Machine-learning estimates, not calculations

{"formula": "4H-SiC", "case": "P in place of one Si atom next to the Si vacancy", "xc": "ML-HSE06", "binding energy (positive if they attract) (P_Si(+1) + v_Si(-1) → P_Si–v_Si(0)) [eV]": 0.66}
{"formula": "polar orthorhombic HfO2", "case": "nearest-neighbour configuration of substitutional Na on the Hf site and Ti occupying one Hf site", "xc": "surrogate HSE06", "charge-neutral pair binding energy [eV]": 0.52}